ML estimates (not simulated directly)

With ML-HSE06 hybrid DFT, we obtain for the (100) facet of In10SnS14 (space group Pm) (from the bulk band edges) a VBM depth below vacuum of 6.08 eV. Calculations on the (110) surface of Sr2Cd3O3Se2 (space group Pbam) (from the bulk band edges) with ML-HSE06 hybrid DFT yield a VBM depth below vacuum of 5.33 eV. Calculations on the (10-11) surface of TbSb3Cl12 (space group R-3c) (from the bulk band edges) with ML-r2SCAN meta-GGA (remark: 4f levels left out) yield a VBM depth below vacuum of 7.50 eV. Calculations on the (010) facet of FeSr3S4 (space group P-1) (from the bulk band edges) with ML-HSE06 hybrid DFT yield a VBM depth below vacuum of 4.22 eV. With ML-r²SCAN+rVV10, we obtain for the (110) facet of Sc2SnSe (space group I-42d) (from the bulk band edges) a VBM depth below vacuum of 4.37 eV. With ML-HSE06 hybrid DFT, we obtain for the (10-12) facet of CaTiO3 (space group P63/mmc) (from the bulk band edges) a VBM depth below vacuum of 7.02 eV. With ML-HSE06 hybrid DFT, we obtain for the (10-1) surface of Bi4SnO8 (space group P-1) (from the bulk band edges) a VBM depth below vacuum of 5.47 eV. Calculations on the (001) facet of AlIn4Ga3P8 (space group I-42d) (from the bulk band edges) with ML-HSE06 hybrid DFT yield a VBM depth below vacuum of 5.25 eV. Calculations on the (001) surface of NaSn2O3(OH)3 (space group Cm) (from the bulk band edges) with ML-HSE06 hybrid DFT yield a VBM depth below vacuum of 6.73 eV. With ML-r²SCAN+rVV10, we obtain for the (0001) facet of BaSr2Zn3Sn3Se12 (space group R-3) (from the bulk band edges) a VBM depth below vacuum of 5.37 eV. With ML-r²SCAN+U, we obtain for the (100) surface of SrCaCoI7 (space group Pnma) (from the bulk band edges) a VBM depth below vacuum of 6.54 eV. With ML-HSE06 hybrid DFT, we obtain for the (10-4) facet of K3Y2Mn3As2P3 (space group P-1) (from the bulk band edges) a VBM depth below vacuum of 3.51 eV. Calculations on the (0001) facet of ZnTaAsO6 (space group P312) (from the bulk band edges) with ML-r2SCAN meta-GGA yield a VBM depth below vacuum of 7.47 eV. Calculations on the (210) facet of SrLa2O4 (space group Pnma) (from the bulk band edges) with ML-r2SCAN meta-GGA yield a VBM depth below vacuum of 4.69 eV. With ML-r2SCAN meta-GGA, we obtain for the (001) surface of CaAgF3 (space group Pnma) (from the bulk band edges) a VBM depth below vacuum of 6.18 eV. With ML-r²SCAN+rVV10, we obtain for the (10-17) facet of CsK2Ag3Bi2 (space group R-3m) (from the bulk band edges) a VBM depth below vacuum of 3.22 eV. Calculations on the (110) facet of Mg2TiO4 (space group Fd-3m) (from the bulk band edges) with ML-HSE06 hybrid DFT yield a VBM depth below vacuum of 8.13 eV. Calculations on the (115) facet of KGdO2 (space group Fmmm) (from the bulk band edges) with ML-HSE06 hybrid DFT yield a VBM depth below vacuum of 4.69 eV. Calculations on the (0001) facet of Be2TiN2 (space group P63/mmc) (from the bulk band edges) with ML-r2SCAN meta-GGA yield a VBM depth below vacuum of 2.99 eV. Calculations on the (111) facet of Mn2WO5 (space group C2/c) (from the bulk band edges) with ML-HSE06 hybrid DFT yield a VBM depth below vacuum of 6.06 eV. Calculations on the (31-1) facet of Mg2FeO3 (space group P21/m) (from the bulk band edges) with ML-HSE06 hybrid DFT yield a VBM depth below vacuum of 3.93 eV. With ML-HSE06 hybrid DFT, we obtain for the (10-2) facet of BiAcS3 (space group P21/m) (from the bulk band edges) a VBM depth below vacuum of 5.94 eV. With ML-r2SCAN meta-GGA, we obtain for the (110) surface of Zn2MgO3 (space group Cmc21) (from the bulk band edges) a VBM depth below vacuum of 6.20 eV. Calculations on the (201) facet of Ba(NiH3)(BH4)2 (space group Pnma) (from the bulk band edges) with ML-r2SCAN meta-GGA yield a VBM depth below vacuum of 5.66 eV.